Estimated by a model fitted to DFT

Pr (0001) (P6₃/mmc) covered by W (111) (Pm-3n) by ML-r²SCAN+rVV10 → work of separation W_sep 3.6 J/m^2
Al₃Sc (111)/GeO₂ (110) (rutile structure) interface by ML-r²SCAN+rVV10 (remark: this method failed a lab check: a work of adhesion's change between two substrates) → work of separation W_sep 1.8 J/m^2
Er (0001) (P6₃/mmc) covered by Pd₄Se (001) (P-42₁c) by ML-r²SCAN+rVV10 → work of separation W_sep 4.55 J/m^2
Ta (110) (Im-3m) covered by TiRe (111) (Pm-3m) by ML-r²SCAN+rVV10 → work of separation W_sep 5.15 J/m^2
Sr (10-11) (P6₃/mmc) covered by Cr₂AlC (0001) (P6₃/mmc) by ML-r²SCAN+rVV10 → work of separation W_sep 2.14 J/m^2
InS (010) (Pnnm) covered by Pd₃Te₂ (110) (Cmcm) by ML-r²SCAN+rVV10 (remark: this method failed a lab check: work of separation) → work of separation W_sep 0.9 J/m^2
Pm-3m Ti3AlN(110) on Fd-3m Ge(100) by ML-r²SCAN+rVV10 (remark: this method failed a lab check: work of separation) → work of separation W_sep 4.18 J/m^2
Pna21 BiInO3(100) on Cmcm CaPtO3(010) by ML-r²SCAN+rVV10 → work of separation W_sep 1.55 J/m^2
P4/mmm CoPt(101) on Fm-3m K2O(110) by ML-r²SCAN+rVV10 (remark: this method failed a lab check: work of separation) → work of separation W_sep 0.88 J/m^2
Ga₂O₃ (01-12) (R-3c) covered by ZrS (001) (P4/nmm) by ML-r²SCAN+rVV10 (remark: this method failed a lab check: work of separation) → work of separation W_sep 1.5 J/m^2
Ti₅Al₂C₃ (0001) (R-3m) covered by Th (100) (Fm-3m) by ML-r²SCAN+rVV10 → work of separation W_sep 2.82 J/m^2
ScAl₃N₄ (010) (Cm) [wurtzite (11-20)] covered by MnSb (10-10) (P6₃/mmc) by ML-r²SCAN+rVV10 (remark: this method failed a lab check: work of separation) → work of separation W_sep 1.06 J/m^2
Y₂SiO₅ (20-1) (C2/c) covered by Ta₃B₂ (110) (P4/mbm) by ML-r²SCAN+rVV10 (remark: this method failed a lab check: work of separation) → work of separation W_sep 1.8 J/m^2
CaMgC₂O₆ (10-14) (R-3) covered by ScSe (100) (Fm-3m) by ML-r²SCAN+rVV10 (remark: this method failed a lab check: work of separation) → work of separation W_sep 0.71 J/m^2
I4/m Ti5Se4(100) on I4/mcm Mo2B(101) by ML-r²SCAN+rVV10 → work of separation W_sep 2.45 J/m^2
P63/mcm Y5Si3(10-10) on P213 CoSi(100) by ML-r²SCAN+rVV10 → work of separation W_sep 3.03 J/m^2
Au (100) (Fm-3m) covered by Pt₅Se₄ (001) (P2₁/c) by ML-r²SCAN+rVV10 → work of separation W_sep 1.47 J/m^2
P-3m1 BaMg2As2(0001) on R-3m TlBiS2(10-11) by ML-r²SCAN+rVV10 → work of separation W_sep 0.64 J/m^2
NaAlF₄ (010) (Cmcm) covered by Cs (110) (Im-3m) by ML-r²SCAN+rVV10 (remark: this method failed a lab check: work of separation) → work of separation W_sep 0.26 J/m^2
NbAs (001) (I4₁md) covered by YB₁₂ (100) (Fm-3m) by ML-r²SCAN+rVV10 → work of separation W_sep 4.24 J/m^2
RbHoO₂ (10-14) (R-3m) covered by ZrSi (111) (Cmcm) by ML-r²SCAN+rVV10 (remark: this method failed a lab check: work of separation) → work of separation W_sep 0.9 J/m^2
BiAlO₃ (11-20) (R3c) covered by MoS₂ (0001) (R3m) by ML-r²SCAN+rVV10 → work of separation W_sep 0.41 J/m^2
Nb₃Al₂C (100) (P4₁32) covered by Ta₃B₂ (100) (P4/mbm) by ML-r²SCAN+rVV10 → work of separation W_sep 4.79 J/m^2
TiSi₂ (010) (Fddd) covered by HfC (100) (Fm-3m) by ML-r²SCAN+rVV10 → work of separation W_sep 2.22 J/m^2
LiBr (100) (Fm-3m) covered by Sr₃Ti₂O₇ (001) (I4/mmm) by ML-r²SCAN+rVV10 → work of separation W_sep 0.82 J/m^2
Pm-3m ScPd3(100) on Pm-3m TiIr3(111) by ML-r²SCAN+rVV10 → work of separation W_sep 4.15 J/m^2
P4/mbm Hf3Ge2(100) on P63/m Nb3Se4(10-10) by ML-r²SCAN+rVV10 → work of separation W_sep 1.93 J/m^2
OsAs₂ (101) (Pnnm) covered by CdSnAs₂ (100) (I-42d) by ML-r²SCAN+rVV10 → work of separation W_sep 1.54 J/m^2
SrCO₃ (001) (Pnma) covered by Nb₅Ge₃ (101) (I4/mcm) by ML-r²SCAN+rVV10 (remark: this method failed a lab check: work of separation) → work of separation W_sep 1.29 J/m^2
CuInS₂ (110) (I-42d) covered by CoGa (110) (Pm-3m) by ML-r²SCAN+rVV10 (remark: this method failed a lab check: work of separation) → work of separation W_sep 1.16 J/m^2
YAg (111) (Pm-3m) covered by Hf₃Al₃C₅ (0001) (P6₃/mmc) by ML-r²SCAN+rVV10 → work of separation W_sep 2.56 J/m^2
CsICl₂ (01-12) (R-3m) covered by CaMg₂As₂ (0001) (P-3m1) by ML-r²SCAN+rVV10 → work of separation W_sep 0.54 J/m^2